Predictions of a model fitted to DFT for known or invented materials (not first-principles results)

ML-DFT (r2SCAN) run on tetragonal Sc₄Te in P4̄2₁c finished: shear modulus = 35.2 GPa
ML-r2SCAN+U run on monoclinic SrLaMnSbO₆ in P2₁ finished: shear modulus = 63 GPa